Surrogate-model predictions

Within ML-estimated r2SCAN+rVV10, I-43m Li3NbO4(110) on Pm-3m BaZrO3(110) is found to have a work of interfacial separation of 0.9 J/m².

P63/mmc V2AlC(0001) on P63/mmc Re(10-11) was studied in ML-estimated r2SCAN+rVV10, where its work of interfacial separation equals 6.7 J/m².

Within ML-estimated r2SCAN+rVV10, CuZn(110) on MoSi2(001) (molybdenum disilicide structure) (remark: this method has passed no lab check, and failed one on pairs that react) is found to have a work of separation (WoS) of 2.7 J/m².

the R-3m Ti8C5 (01-12)/P63/mmc Cd (10-11) interface was studied in ML-estimated r2SCAN+rVV10, where its work of interfacial separation equals 2.2 J/m².

the P-3m1 BaMg2Bi2 (10-11)/I4/mcm BaTe2 (100) interface was studied in ML-estimated r2SCAN+rVV10, where its work of interfacial separation equals 0.5 J/m².

the Pm-3m PrHg (111)/P6/mmm CoSn (20-21) interface was studied in ML-estimated r2SCAN+rVV10, where its work of interfacial separation equals 2.4 J/m².

Within ML-estimated r2SCAN+rVV10, the P4/mmm TaRu (110)/P-3m1 Ni2In3 (10-10) interface is found to have a work of interfacial separation of 3.8 J/m².

the P4/nmm Bi2OS2 (001)/P-42m AgIn5Se8 (001) interface was studied in ML-estimated r2SCAN+rVV10, where its work of interfacial separation equals 0.4 J/m².

Within ML-estimated r2SCAN+rVV10, Pm-3n V3Sb(110) on P63/mmc Sm(0001) is found to have a work of interfacial separation of 3.3 J/m².

the Pm-3m CoGa (110)/Pnma Co2Si (100) interface was studied in ML-estimated r2SCAN+rVV10, where its work of interfacial separation equals 3.6 J/m².

Within ML-estimated r2SCAN+rVV10, the P21/c Co2Al9 (001)/Fd-3m SrPd2 (100) interface is found to have a work of interfacial separation of 3.4 J/m².

Within ML-estimated r2SCAN+rVV10, the I4/mmm In (110)/Pnma Ir2Si (001) interface is found to have a work of interfacial separation of 2.6 J/m².

Within ML-estimated r2SCAN+rVV10, Pnma IrSi(010) on I-42d CuAlTe2(103) (remark: this method failed a lab check: work of separation) is found to have a work of interfacial separation of 1.6 J/m².

Ag(001) on CaMoO4(001) (scheelite structure) was studied in ML-estimated r2SCAN+rVV10 (remark: this method failed a lab check: a work of adhesion's change between two substrates), where its work of separation (WoS) equals 0.5 J/m².

Within ML-estimated r2SCAN+rVV10, Pd (001)/BaO-terminated BaSnO3 (001) (remark: this method failed a lab check: a work of adhesion's change between two substrates) is found to have a work of separation (WoS) of 1 J/m².

Pm-3m RuAl(100) on R-3c Ti2O3(11-20) was studied in ML-estimated r2SCAN+rVV10, where its work of interfacial separation equals 3.6 J/m².